# Neural-network predictions (not first-principles results)

V<sub>3</sub>Pd/In<sub>2</sub>AsP(001) Schottky junction by ML-r2SCAN meta-GGA → specific interface energy γ<sub>i</sub> 0.2 J/m^2
Rb<sub>2</sub>NaVTe<sub>4</sub> [Fddd] by ML-HSE06 hybrid DFT → predicted energy gap 1.3 eV
Fe<sub>3</sub>Ge/AlN(10-10) Schottky junction by ML-r2SCAN meta-GGA → specific interface energy γ<sub>i</sub> 3.2 J/m^2
1L-PtSe<sub>2</sub> in contact with Rh(111) by ML-r2SCAN+rVV10 with HSE06 band edges (remark: this method failed a lab check) → Schottky barrier to the conduction band 1.2 eV
K12Cr3SiSnSO16 [P-1], at 300 K by ML-r2SCAN+U → monoisotopic lattice thermal conductivity 0.9 W/mK
CsScO2 [Cmcm] by ML-HSE06 hybrid DFT → electronic dielectric constant 3.1
stack of two ThTe<sub>3</sub> monolayers by ML-r2SCAN+rVV10 (remark: this method failed a lab check) → reversible work of separation per unit interface area 0.29 J/m^2
BaSr<sub>3</sub>Sn<sub>2</sub>O<sub>7</sub> [Fm-3m], (210)-oriented surface by ML-r2SCAN meta-GGA → VBM depth below vacuum 3.3 eV